# ML estimates (not simulated directly)

amorphous tellurium germanium niobium oxide (Te0.59Ge0.24Nb0.17O2.085) was studied in ML-DFT-r2SCAN (remark: a learned potential made the glass), where its static dielectric constant ε0 equals 18.7. a-Te-Se-Ge-In (24 at.% Se, 23 at.% Ge and 11 at.% In, balance Te) was studied in ML-DFT-r2SCAN (remark: a learned potential made the glass), where its static dielectric constant ε0 equals 21.2. Within ML-DFT-r2SCAN, amorphous silicon indium oxide (Si0.51In0.49O1.755) (remark: a learned potential made the glass) is found to have a static dielectric constant ε0 of 9.1. amorphous Sn57Pd23Sc20 oxide was studied in ML-DFT-r2SCAN (remark: a learned potential made the glass), where its static dielectric constant ε0 equals 15.5. Within ML-DFT-r2SCAN, amorphous Ti38Zr33Si29 oxide (remark: a learned potential made the glass) is found to have a static dielectric constant ε0 of 15.8. amorphous N27H44O15Si14 at 2.367 g/cm³ was studied in ML-DFT-r2SCAN (remark: a learned potential made the glass), where its static dielectric constant ε0 equals 5.64. Within ML-DFT-r2SCAN, amorphous silicon boron aluminum oxide (Si0.62B0.26Al0.12O1.81) (remark: a learned potential made the glass) is found to have a static dielectric constant ε0 of 3.92. a-Te-Ge-Se (41 at.% Ge and 12 at.% Se, balance Te) was studied in ML-DFT-r2SCAN (remark: a learned potential made the glass), where its static dielectric constant ε0 equals 25.5. a-IGZO (In:Ga:Zn = 76:16:8) was studied in ML-DFT-r2SCAN (remark: a learned potential made the glass), where its static dielectric constant ε0 equals 15.4. Within ML-DFT-r2SCAN, amorphous Ge13P11Te56S20 (remark: a learned potential made the glass) is found to have a static dielectric constant ε0 of 21.0. amorphous magnesium aluminum hafnium oxide (Mg0.41Al0.39Hf0.2O1.395) was studied in ML-DFT-r2SCAN (remark: a learned potential made the glass), where its static dielectric constant ε0 equals 11.6. Within ML-DFT-r2SCAN, amorphous Si52Al48 oxynitride with 32% N (remark: a learned potential made the glass) is found to have a static dielectric constant ε0 of 7.46.